Predictions of a model fitted to DFT for real and hypothetical materials (not calculations):

- W50Fe27Al17Ni6 amorphous alloy: ML-r2SCAN (remark: a learned potential made the glass) E_form 0.2 eV per atom